Surrogate-model predictions

[ML-hybrid DFT (HSE06)] MgTiZn2Ga3O10 [No. 1]: ε∞ = 4.13